Within ML-r2SCAN+rVV10, Al0.71Si0.29O0.07N1.05 glass (remark: a learned potential made the glass) is found to have a cation coordination number (mean) of 4.07.